Surrogate-model predictions

- P-31c Ti<sub>6</sub>O(10-10) on Pm-3m PdCu<sub>3</sub>(111): surrogate r2SCAN+rVV10 interfacial work of separation 3.64 J/m2
- F-43m InAs(110) on Pnma ThSe<sub>2</sub>(101): surrogate r2SCAN+rVV10 interfacial work of separation 0.62 J/m2
- P-3m1 Ag2F(10-10) on P63/mmc Pt2Si3(0001): surrogate r2SCAN+rVV10 interfacial work of separation 2.13 J/m2
- Fm-3m ThN(100) on Pm-3m Sr<sub>3</sub>BiN(110): surrogate r2SCAN+rVV10 (remark: this method failed a lab check: work of separation) interfacial work of separation 0.63 J/m2
- P63/mmc WB2(0001) on I41/amd Sn(100): surrogate r2SCAN+rVV10 interfacial work of separation 3.16 J/m2
- K(110) on SrMoO<sub>3</sub>(110): surrogate r2SCAN+rVV10 (remark: this method has passed no lab check, and failed one on pairs that react) interfacial work of separation 0.64 J/m2
- I4<sub>1</sub>md TaAs(103) on Fm-3m RbBr(100): surrogate r2SCAN+rVV10 (remark: this method failed a lab check: work of separation) interfacial work of separation 0.31 J/m2
- Pbcn Mo<sub>2</sub>C(101) on Pnma CaH<sub>2</sub>(001): surrogate r2SCAN+rVV10 (remark: this method failed a lab check: work of separation) interfacial work of separation 2.29 J/m2